Estimates from a network trained on simulations for materials that may not exist (not simulated directly).

Crystal & Symmetry & Functional & Formation energy per atom [eV/atom] \\
\hline
ordered W$_{0.5}$Mo$_{0.5}$Se$_3$ & P2$_1$/c & ML-r²SCAN+U+rVV10 & -0.4 \\